Compound  Symmetry  Method  E_form [eV per atom]
V2Zn2Ga  Cmcm  ML-r²SCAN  -0.16
silver rhodium sulfide AgRhS₂  R3m  ML-r²SCAN+rVV10  -0.42
tantalum chromium nitride Ta₂Cr₃N₂  Aem2  ML-r²SCAN  -0.65
Y6Sn3N2  I4/mmm  ML-HSE  -1.17
CrTi₈Nb₈Sb₇O₄₈  P1  ML-r²SCANh  -2.65
intermetallic AgPd₂Zn₄  R3̄m  ML-r²SCAN  -0.31
gallium titanium nitride GaTi₆N₄  P3̄m1  ML-r²SCAN  -1.59
strontium nickel tin oxide Sr₇NiSn₈O₂₄  P1  ML-r²SCANh  -2.35